Estimated by a model fitted to DFT

When AgMg (110) on an Y-ended YB2 (0001) substrate is calculated with ML-estimated r2SCAN+rVV10 (remark: this method has passed no lab check, and failed one on pairs that react), the interfacial work of separation is 1.91 J/m2.
When CdTe (111)A grown on SmSI (0001) is calculated with ML-estimated r2SCAN+rVV10, the interfacial work of separation is 0.25 J/m2.
When CuAu (110) grown on CoGe2 (201) is calculated with ML-estimated r2SCAN+rVV10, the interfacial work of separation is 2.41 J/m2.
We ran ML-estimated r2SCAN+rVV10 on TaC (100) grown on tetragonal GeO2 (100) (remark: this method failed a lab check: work of separation) and found that its interfacial work of separation is 1.66 J/m2.
We ran ML-estimated r2SCAN+rVV10 on ThSe (100) grown on NbAu2 (10-11) and found that its interfacial work of separation is 2.3 J/m2.
When La2BiO2 (101) grown on Y3Ge5 (001) is calculated with ML-estimated r2SCAN+rVV10, the interfacial work of separation is 1.38 J/m2.
We ran ML-estimated r2SCAN+rVV10 on Ni3Sn4 (100) grown on NiCl2 (0001) (remark: this method failed a lab check: work of separation) and found that its interfacial work of separation is 0.53 J/m2.
We ran ML-estimated r2SCAN+rVV10 on Ca3SnO (110) grown on PbTe (110) and found that its interfacial work of separation is 1.2 J/m2.
We ran ML-estimated r2SCAN+rVV10 on VTc (111) grown on PtCoO2 (0001) and found that its interfacial work of separation is 6.38 J/m2.
When Th (100) grown on Na (110) is calculated with ML-estimated r2SCAN+rVV10, the interfacial work of separation is 0.86 J/m2.
We ran ML-estimated r2SCAN+rVV10 on ZnF2 (100) grown on BaHCl (001) and found that its interfacial work of separation is 0.43 J/m2.
When TiAl3 (101) grown on Hf5Te4 (110) is calculated with ML-estimated r2SCAN+rVV10, the interfacial work of separation is 1.65 J/m2.
When SiS2 (100) grown on MgI2 (0001) is calculated with ML-estimated r2SCAN+rVV10, the interfacial work of separation is 0.15 J/m2.
When YCu5 (0001) grown on ZnTe (100) is calculated with ML-estimated r2SCAN+rVV10 (remark: this method failed a lab check: work of separation), the interfacial work of separation is 1.53 J/m2.
We ran ML-estimated r2SCAN+rVV10 on Ta3Al2C (100) grown on Rb2PtCl6 (100) (remark: this method failed a lab check: work of separation) and found that its interfacial work of separation is 0.84 J/m2.
When NbAs (101) grown on hexagonal MoTe2 (0001) is calculated with ML-estimated r2SCAN+rVV10 (remark: this method failed a lab check: work of separation), the interfacial work of separation is 0.54 J/m2.